ML-r²SCAN predicts that ZrTiNi5P3 [P-1] has a plasma frequency of 2.06 eV. ML-HSE predicts that the (0001) surface plane of LaLi3P2 [P-3m1] (from the bulk band edges) has an ionization energy of 3.44 eV. ML-r²SCAN with HSE06 band edges gives interstitial oxygen in In5Lu3O12 [Ia-3d] (in the growth that favours it most) (remark: further charges may be stable) a formation energy with Fermi level in mid gap of 2.18 eV. ML-r²SCAN gives Co75Ta25 glass (remark: a learned potential made the glass; the modulus is about 15% above a fully relaxed glass's) a Young's modulus of 171 GPa. ML-r²SCAN predicts that Pd3Y2GeSi4 [P-4m2] has a plasma frequency of 4.14 eV. ML-r²SCAN gives Zn2In5Ag [P1] a plasma frequency of 6.71 eV. ML-r²SCAN gives the (121) surface of Hf2In3 [P4/m] an adsorption energy of H2O by r2SCAN of -0.91 eV. ML-r²SCAN+rVV10 gives the (0 1 1) surface plane of C10H14N2O3 [P-1] an ionization energy of 5.49 eV. ML-r²SCAN predicts that ZrNi3 on Si(001), with segregated Se has an interface energy of 0.28 J/m². ML-r²SCAN+D3 predicts that amorphous Sb9Ga5Se60Te26 (remark: a learned potential made the glass) has a predicted gap without tail states of 1.04 eV. ML-r²SCAN predicts that NiPt6Si2 [C2/m] has a plasma frequency of 4.59 eV. ML-r²SCAN with HSE06's shift predicts that amorphous Hf58Zr29Fe8Nb5 oxide (remark: a learned potential made the glass; this method failed a lab check) has a predicted Tauc gap of 4.51 eV. ML-r²SCAN gives Sr3MgSi2O8 (tristrontium magnesium disilicate) [P-3m1] an electron effective mass of 0.43 electron masses. ML-r²SCAN+rVV10 predicts that the rock salt-type TiC(001)/V(110) interface (remark: this method failed a lab check) has a work of separation of 4.19 J/m². ML-r²SCAN gives NbTiSc [P4/nmm] a formation energy of 0.07 eV per atom. ML-r²SCAN+rVV10 predicts that the (01-11) surface plane of MgZrInTe3Au [P3] has a surface energy of 0.40 J/m².